carbon disulphide in Cmce, no. 64, H_{i} defect | an ML model of the study of a defect (r²SCAN+rVV10, against HSE06's band edges) (remark: further charges may be stable) | defect's formation energy in mid-gap, under the growth that favours it: 1.71 eV